* HgZn2Se3 (Fdd2): ML-r2SCAN+rVV10 valence-band hole effective mass 0.7 m₀
* Al1 Br1 Cl4 La2 Te2 (#15): ML-r2SCAN+rVV10 valence-band hole effective mass 1.3 m₀